Cs7Zn4Ge2Te4AsP4 (1-10) surface in P-1, #2
functional: ML-r2SCAN+rVV10
ionisation energy: 3.20 eV

NaAgFe2S4 (010) surface in Pc, #7
functional: ML-r2SCAN+rVV10
ionisation energy: 5.59 eV